Rough figures, taken from calculations and perturbed at random

crystal & symmetry & case & theory & remark & result \\
\hline
Cu2O & Pn-3m & As migration by the interstitial mechanism, cuprite, charge +1 & approximate r2SCAN meta-GGA & The lowest form's or the saddle's largest moves, in the smaller cell and then in HSE06, add up to over 0.8 Å, so HSE06's value is less sure & migration barrier for 3D percolation 0.66 eV \\
Au & Fm-3m & Co migration by the vacancy mechanism, fcc, on Au's site, paired with a vacancy of Au & approximate r2SCAN meta-GGA & - & migration barrier for 3D percolation 0.55 eV \\
zinc-blende boron nitride & No. 216 & vacancy-mediated silicon diffusion on the boron sublattice, q=-2 & approximate r2SCAN meta-GGA & - & migration barrier for 3D percolation 3.47 eV \\
ordered zinc-blende InGaAs$_2$ & No. 115 & Pt$_\text{i}$ diffusion, q=+1, unpaired electrons: 1 & approximate r2SCAN meta-GGA & The search reached its limit of time before it had tried every likely hop, so a lower path is likelier than usual & barrier to migration along, but not necessarily only along, [1 $\bar{1}$ 0] 0.61 eV \\